Machine-learning estimates, not calculations

With estimated r2SCAN+rVV10, we obtain for Ba(110) on NbB(111) (CrB structure) (remark: this method has passed no lab check, and failed one on pairs that react) a W_sep of 1.9 J m-2. Calculations on P6222 NbGe2(0001) on F-43m SiC(110) with estimated r2SCAN+rVV10 (remark: this method failed a lab check: work of separation) yield a W_sep of 3 J m-2. With estimated r2SCAN+rVV10, we obtain for a film of TaN(10-10) (P-62m) on NbGe2(0001) a W_sep of 3.7 J m-2. With estimated r2SCAN+rVV10, we obtain for a film of TiGa3(101) on bcc W(110) a W_sep of 4 J m-2. With estimated r2SCAN+rVV10, we obtain for a film of MgB2(10-11) on Co2FeAl(110) a W_sep of 3.2 J m-2. Calculations on a film of HoRh(110) on ZnAl2S4(110) with estimated r2SCAN+rVV10 (remark: this method failed a lab check: work of separation) yield a W_sep of 1.9 J m-2. Calculations on I4/mmm TiGa3(112) on C2/m Ni3Sn4(100) with estimated r2SCAN+rVV10 yield a W_sep of 2.7 J m-2. With estimated r2SCAN+rVV10, we obtain for a film of Li2O(111) on c-BN(111)B a W_sep of 2.5 J m-2. Calculations on a film of Nb3Te4(10-10) on RbDyO2(10-14) with estimated r2SCAN+rVV10 (remark: this method failed a lab check: work of separation) yield a W_sep of 1.1 J m-2. With estimated r2SCAN+rVV10, we obtain for a film of TaB2(10-12) on TiO2(100) (P42/mnm) (remark: this method failed a lab check: work of separation) a W_sep of 1.9 J m-2. With estimated r2SCAN+rVV10, we obtain for a film of NbIr3(111) on NbRh3(110) a W_sep of 4.6 J m-2. With estimated r2SCAN+rVV10, we obtain for a film of VN(100) on TiW(100) [bcc (100)] a W_sep of 3.2 J m-2. With estimated r2SCAN+rVV10, we obtain for a film of cubic TaN(100) on FeAs2(101) (remark: this method failed a lab check: work of separation) a W_sep of 2.6 J m-2. Calculations on a film of Ba3GeO(010) on RbLaO2(10-14) with estimated r2SCAN+rVV10 yield a W_sep of 0.7 J m-2. Calculations on a film of Y2BiO2(001) on LiOH(001) with estimated r2SCAN+rVV10 (remark: this method failed a lab check: work of separation) yield a W_sep of 0.9 J m-2. With estimated r2SCAN+rVV10, we obtain for a film of BaSe(100) on ZrSiO4(110) a W_sep of 0.4 J m-2. With estimated r2SCAN+rVV10, we obtain for a film of PtCoO2(0001) on GaSb(110) (remark: this method failed a lab check: work of separation) a W_sep of 3.7 J m-2. Calculations on Fd-3m ScNi2(100) on P63/m Nb3Se4(10-10) with estimated r2SCAN+rVV10 yield a W_sep of 2.2 J m-2. With estimated r2SCAN+rVV10, we obtain for a film of SrTl(100) on Cu2GeTe3(010) a W_sep of 1.5 J m-2. Calculations on a film of YSi(111) on Ca(111) with estimated r2SCAN+rVV10 yield a W_sep of 1.5 J m-2. Calculations on a film of Ta(111) on AlN(10-10) with estimated r2SCAN+rVV10 (remark: this method failed a lab check: work of separation) yield a W_sep of 2.7 J m-2. With estimated r2SCAN+rVV10, we obtain for a film of TbAs(100) on Pd4Se(001) a W_sep of 2.4 J m-2. With estimated r2SCAN+rVV10, we obtain for a film of AcH2(111) on SrCuAs(0001) (remark: this method failed a lab check: work of separation) a W_sep of 0.5 J m-2. With estimated r2SCAN+rVV10, we obtain for P63mc GaN(10-10) on F-43m AlAs(110) a W_sep of 1.4 J m-2.